GaSnTaO6 (P-31c) by ML-r2SCAN meta-GGA => r2SCAN electronic dielectric constant 4.6
Ta(111) contact to single-layer SnSe by ML-r2SCAN+rVV10 => ideal work of separation (unrelaxed) 4.9 J/m^2
Rb4Cd5P6O22 (P63/mcm) by ML-r2SCAN+rVV10 => shear modulus G 30 GPa
Mg2In2Se3S2 (P-3m1) by ML-HSE06 hybrid DFT => electronic part of the relative permittivity (εel) 5.8
Y12Zn6Rh (Im-3) by ML-r2SCAN meta-GGA => plasma frequency 1.5 eV
AlNi2 (P2/m), (001) surface by ML-RPBE => RPBE ΔE_ads(*O) -0.1 eV
Sc2RhPd4Ge2 (I4/mmm), (001) surface by ML-r2SCAN meta-GGA => r2SCAN Ead(OH) -0.9 eV
a-SiO2/(Sn,Lu)Ox/a-HfO2 (interlayer with Sn:Lu = 50:50 and 10.9×10¹⁴ cations cm⁻²) by ML-r2SCAN meta-GGA (remark: a learned potential made the glass; this method failed a lab check; the HfO2 is largely crystalline) => shift in threshold voltage -0.13 V